ML estimates for materials that may not exist (not calculations)

When Sc3Ge2SbTe8 in Cm is calculated with ML-DFT-HSE06, the predicted energy band gap is 1.08 eV.

We ran ML-DFT-HSE06 on AlMgHgAgS4 in I-4 and found that its predicted energy band gap is 2.42 eV.

We ran ML-DFT-HSE06 on Al2Gd6GeS14 in P3 and found that its predicted energy band gap is 3.02 eV.

We ran ML-DFT-HSE06 on SiC3H9F in P21/m and found that its predicted energy band gap is 7.53 eV.

We ran ML-DFT-HSE06 on CdNaBS3 in C2/m and found that its predicted energy band gap is 3.17 eV.

We ran ML-DFT-HSE06 on AlAcBaS4 in P21/m and found that its predicted energy band gap is 3.05 eV.

When Rh13SnZn3Al3Mg6 in Cmmm is calculated with ML-DFT-HSE06, the predicted energy band gap is 0.00 eV.

When CaRaAl2Br8 in R-3 is calculated with ML-DFT-HSE06, the predicted energy band gap is 4.60 eV.

When Si8GeC9 in P63 is calculated with ML-DFT-HSE06, the predicted energy band gap is 3.12 eV.

When TiNiHfLi in F-43m is calculated with ML-DFT-HSE06, the predicted energy band gap is 0.00 eV.

When Ba2LiSbTe4 in P2/m is calculated with ML-DFT-HSE06, the predicted energy band gap is 1.51 eV.

When ZnSi2O5 in Cccm is calculated with ML-evGW0, the predicted energy band gap is 8.31 eV.

When La2Se2S in Cmc21 is calculated with ML-DFT-HSE06, the predicted energy band gap is 1.88 eV.

We ran ML-HSE06 with spin-orbit coupling on AgSbS in Pnma and found that its predicted energy band gap is 0.66 eV.

When C16H24MnN6O10Se4 in P-1 is calculated with ML-DFT-HSE06, the predicted energy band gap is 2.63 eV.

We ran ML-DFT-HSE06 on AlTlS2 in I4/mcm and found that its predicted energy band gap is 1.40 eV.